Machine-learning estimates, not calculations

## monoclinic HfO2 [P21/c], complex of substitutional Ti on the Hf site and an extra Cu atom between lattice sites at nearest-neighbour separation
estimated HSE06 results
neutral complex dissociation energy: 2.06 eV

## 3C-SiC [F-43m], substitutional Ti on the Si site directly beside O substituting for Si
estimated HSE06 results
fixed-charge binding energy (q = +2): 0.32 eV

## Ga₂O₃ [C2/m, #12], interstitial vanadium diffusion, β-phase, q=+5
surrogate DFT-r2SCAN results
migration barrier: 1.11 eV

## hexagonal GaN, 1NN complex of substitutional O on the N site with Ag substituting for Ga
ML-HSE06 results
binding energy (positive if they attract) (Ag_Ga(-2) + O_N(+1) → Ag_Ga–O_N(-1)): 1.64 eV